ML estimates for possibly hypothetical materials

When a (10-14) slab of Ba2Au17 (space group R-3m, #166) is calculated with ML-r²SCAN, the work function Φ is 4.16 eV. We ran ML-r²SCAN+rVV10 with HSE06 band edges on the TiS2/ML MoS2 contact (remark: this method failed a lab check) and found that its n-type Schottky barrier is 1.61 eV. When Sr2NiAuP2 (space group P-6m2, #187) is calculated with ML-r²SCAN, the bulk modulus B0 is 78 GPa. We ran ML-r²SCAN on Ac2PS (space group R-3m, #166) and found that its formation energy from the elements is -2.11 eV/atom. We ran ML-r²SCANh on Na2Y6Cd3O16 (space group C2/m) and found that its static relative permittivity is 11.7. When R-3m As(0001) on Pm-3m ScAl3(111) is calculated with ML-r²SCAN+rVV10 (remark: this method failed a lab check), the ideal work of separation is 0.99 J m-2. When a (120) slab of CaPt4As4 (space group P42/n, #86) is calculated with ML-BEEF-vdW, on RPBE's structures, the adsorption energy ΔE_O calculated with the BEEF-vdW functional is 0.33 eV. We ran ML-r²SCAN with HSE06 band edges on a Nb3Pt/3C-SiC(110) Schottky junction (remark: this method failed a lab check) and found that its n-type Schottky barrier is 0.45 eV. We ran ML-r²SCAN on a (001) slab of Li4Ta15B2W6O15 (space group Immm, #71) and found that its surface energy γ is 0.97 J m-2. When a Ce dopant on a Ho site in LaNd2Ho6Sc3S18 (space group P1, #1) (defect formation energy minimized over growth conditions) is calculated with ML-r²SCAN with HSE06 band edges (remark: further charges may be stable), the midgap formation energy is 0.11 eV. When CsCdBr3 (space group Pnma) (at 300 K) is calculated with ML-r²SCAN+rVV10, the monoisotopic lattice thermal conductivity is 0.56 W/m-K. When monolayer GaSe on W(110) is calculated with ML-r²SCAN+rVV10 with HSE06 band edges (remark: this method failed a lab check), the n-type Schottky barrier is 1.14 eV.